Properties predicted by machine learning for materials that may not exist.

According to ML-r2SCAN+rVV10, a (001)-oriented surface of monoclinic Sb5P12S5 [P2_1, No. 4] has a γ_surf of 0.19 J/m2.

According to ML-DD-r2SCANH with spin-orbit coupling, orthorhombic TeSeO4 [Ima2, No. 46] has a predicted E_gap of 5.00 eV.

At the ML-r2SCAN+rVV10 level, rhombohedral Cs6PaO6 [R-3, No. 148] shows a predicted E_gap of 0.00 eV.

At the ML model of a dielectric-dependent hybrid + spin-orbit coupling level, the junction between Ba0.5Sr0.5Zr0.5Sn0.5O3 and Ba0.5Pb0.5Zr0.5Hf0.5O3, (001) orientation, at the in-plane lattice constant of Ba0.5Pb0.5Zr0.5Hf0.5O3 (remark: this method failed a lab check) shows a valence band offset Ev(Ba0.5Sr0.5Zr0.5Sn0.5O3) − Ev(Ba0.5Pb0.5Zr0.5Hf0.5O3) of -0.91 eV.

At the ML-r2SCAN+rVV10 level, trigonal Hf2SnO6 [P-31m, No. 162] (remark: without LO-TO splitting) shows a highest phonon wavenumber at q = 0 (without LO–TO splitting) of 712 cm-1.

At the ML-r2SCAN+rVV10 level, a (100)-oriented surface of tetragonal Cu4GaTe5 [I-4, No. 82] shows a γ_surf of 0.59 J/m2.

At the ML-r2SCAN+rVV10 with HSE06 band edges level, Ta(110) on top of Ti-terminated PbTiO3(100) shows an n-type SBH of 0.29 eV.

At the ML-r²SCAN level, a (210)-oriented surface of orthorhombic CaLaNb2O3N3 [Pmc2_1, No. 26] shows a γ_surf of 1.28 J/m2.

At the ML-r²SCAN level, orthorhombic Ru3Si [Pmma, No. 51] shows a predicted E_gap of 0.00 eV.

According to ML-HSE06 on a learned potential's paths, calcium vacancy hopping in monoclinic Ca2V2O7 [C2/c, No. 15] (ion charge: 2, path: the easiest) has a migration energy ΔEm of 1.12 eV.

At the ML-r²SCAN level, orthorhombic LiCuAlF6 [Pnma, No. 62] shows a predicted E_gap of 1.32 eV.

At the ML-r²SCAN level, amorphous Si74Sc14Y12 oxide (remark: a learned potential made the glass) shows a predicted electronic gap counting tail states of 4.59 eV.

At the ML-r²SCAN level, tetragonal Co9PdSi2 [P4/mmm, No. 123] shows an enthalpy of formation of -0.10 eV/atom.

At the ML-r2SCAN+rVV10 level, monoclinic NdCuS2 [P2_1/c, No. 14] shows a hole effective mass of 0.74 m₀.

According to ML-r²SCAN, monoclinic RbTl2ScF6 [P2_1/c, No. 14] has a predicted E_gap of 4.95 eV.

According to ML-HSE, Sr2In2O5 [Ima2] has an ion-clamped dielectric constant of 3.67.

According to ML-r2SCAN+rVV10, orthorhombic MnRuAl12 [Amm2, No. 38] has an enthalpy of formation of -0.23 eV/atom.

At the ML-r2SCAN with hybrid band edges level, 4H-SiC covered by Al0.6Ti0.4O1.46N0.16 (remark: a learned potential made the glass; this method failed a lab check) shows an electron injection barrier of -0.05 eV.

According to ML-r²SCAN, cubic Sc18AgGe4Sb5 [Pm-3, No. 200] has a plasma energy of 1.56 eV.

At the ML-r²SCAN level, triclinic Ba9Ti10O30 [P-1, No. 2] shows a shear modulus of elasticity of 71 GPa.

At the ML-r2SCAN+rVV10 with HSE06 band edges level, P-3m1 La2O3(0001) deposited on Pm-3m BaSnO3(100), coincidence cell 4 shows a valence band offset Ev(La2O3) − Ev(BaSnO3) of 0.59 eV.

According to ML-r²SCAN, a (11-20)-oriented surface of trigonal ScTiZr [P3m1, No. 156] has a work function of 3.73 eV.

At the ML model of the study of a defect (r2SCAN, against HSE06's band edges) level, Al on Mg's site in Mg2VN3 [Cmc21] (remark: further charges may be stable) shows a ΔHf of the defect at EF = E_VBM + Eg/2 in its most favorable growth limit of -0.19 eV.

According to ML-r²SCAN, HfMoP [P63/mmc] (remark: without LO-TO splitting) has a highest phonon wavenumber at q = 0 (without LO–TO splitting) of 387 cm-1.

At the ML-r²SCAN level, Na2SrV2O7 [I4/mmm] shows a static dielectric constant ε0 of 76.

According to ML-HSE06 + spin-orbit coupling, the junction between Ga0.375In0.625Sb and CdS, (001) orientation, at the in-plane lattice constant of InP (remark: this method failed a lab check) has a conduction band offset Ec(CdS) − Ec(In0.625Ga0.375Sb) of -0.43 eV.

According to ML-r²SCAN, monoclinic In5S5Cl [P2_1/m, No. 11] (remark: without LO-TO splitting) has a highest phonon wavenumber at q = 0 (without LO–TO splitting) of 326 cm-1.

According to ML-r²SCAN, La4PtZn2Si3HCl [R3m] has an enthalpy of formation of -1.06 eV/atom.

At the ML-r²SCAN level, the interface between crystalline Ti3AlCr4 and HfO2 (remark: a learned potential made the glass) shows a W_sep (unrelaxed) of 3.62 J/m2.

According to ML-GGA-PBEsol, a (100)-oriented surface of orthorhombic TaRuAl2 [Cmmm, No. 65] has a work function of 4.47 eV.

According to an ML model of a dielectric-dependent hybrid + spin-orbit coupling, LaAl0.75Sc0.25O3/La0.5Bi0.5InO3 on YLuO3(001) (remark: this method failed a lab check) has a conduction band offset Ec(La0.5Bi0.5InO3) − Ec(LaAl0.75Sc0.25O3) of -1.19 eV.

At the ML-r²SCAN level, Sr on ZnO(10-10) shows a γ_int of -4.59 J/m2.